| Formula | Functional | Remark | Valence-band offset (film minus the substrate) [eV] |
|---|---|---|---|
| P-3m1 MgCl2(0001) on Pm-3m CsBr(110) | ML-r2SCAN+rVV10 with HSE06 band edges | - | -2.94 |
| I-42m Zr3GeO8(001) on P63mc PbI2(0001) [4H polytype], fit 2 | ML-r2SCAN+rVV10 with HSE06 band edges | - | -2.12 |
| cubic ZnGa2O4 (110)/orthorhombic HfGeTe4 (010) heterointerface | ML-r2SCAN+rVV10 with HSE06 band edges | - | -3.45 |
| cubic ZrO2 (111)/palmierite-type Sr3V2O8 (0001) heterointerface | ML-r2SCAN+rVV10 with HSE06 band edges | - | -0.37 |
| R-3c AlF3(01-12) on C2/m Sb2AsS2(20-1) | ML-r2SCAN+rVV10 with HSE06 band edges | - | -7.25 |
| P-3m1 La2O2S(0001) on Fm-3m CsF(110), fit 3 | ML-r2SCAN+rVV10 with HSE06 band edges | - | 2.95 |
| cubic GaSb (110)/cubic CoCr2O4 (110) heterointerface | ML-r2SCAN+rVV10 with HSE06 band edges | - | 2.00 |
| trigonal CaCd2P2 (10-11)/cubic AlAs (110) heterointerface | ML-r2SCAN+rVV10 with HSE06 band edges | - | 0.49 |
| rosiaite-type PbSb2O6 (11-20)/trigonal Hf2N2S (01-11) heterointerface | ML-r2SCAN+rVV10 with HSE06 band edges | - | -1.73 |
| Fm-3m CaS(100) on P3221 SiO2(10-10) | ML-r2SCAN+rVV10 with HSE06 band edges | - | 2.42 |
| γ-AgI (100)/sillenite Bi12SiO20 (100) heterointerface | ML-r2SCAN+rVV10 with HSE06 band edges | - | 1.22 |
| rock-salt KF (100)/trigonal HfS2 (0001) heterointerface, lattice match 2 | ML-r2SCAN+rVV10 with HSE06 band edges | - | -1.06 |
| Pa-3 MgSe2(100) on C2/m Zn2V2O7(021) | ML-r2SCAN+rVV10 with HSE06 band edges | - | 2.47 |
| tetragonal Ba2HfS4 (110)/hexagonal GaN (10-10) heterointerface | ML-r2SCAN+rVV10 with HSE06 band edges | - | 0.27 |
| Pnma Sr2Sn(101) on I41/amd BaCu2O2(001) | ML-r2SCAN+rVV10 with HSE06 band edges | - | 2.23 |
| cubic PbSe (100)/trigonal Er2O2Se (0001) heterointerface | ML-r2SCAN+rVV10 with HSE06 band edges | 4f levels left out | 0.41 |
| triclinic HfZrO4 (001) [baddeleyite (001)]/rhombohedral Bi2Se3 (0001) heterointerface | ML-r2SCAN+rVV10 with HSE06 band edges | - | -2.20 |
| C2/c GdNbO4(110) on I4/mmm Sm2O2Te(101) | ML-r2SCAN+rVV10 with HSE06 band edges | 4f levels left out | -2.99 |
| R-3m CuCrO2(1-102) on R-3m AgScO2(01-12) | ML-r2SCAN+rVV10 with HSE06 band edges | - | 0.89 |
| orthorhombic BaCO3 (100)/hexagonal WSe2 (0001) heterointerface | ML-r2SCAN+rVV10 with HSE06 band edges | - | -1.73 |
| tetragonal Cu2ZnGeS4 (001)/cubic SrTiO3 (110) heterointerface | ML-r2SCAN+rVV10 with HSE06 band edges | - | 2.29 |
| cubic PbS (110)/trigonal La2O3 (0001) heterointerface | ML-r2SCAN+rVV10 with HSE06 band edges | - | 1.97 |
| marcasite-type OsSb2 (110)/tetragonal CuGaS2 (110) heterointerface | ML-r2SCAN+rVV10 with HSE06 band edges | - | 0.10 |
| trigonal BaMg2Bi2 (0001)/hexagonal MoSe2 (0001) heterointerface | ML-r2SCAN+rVV10 with HSE06 band edges | - | 1.46 |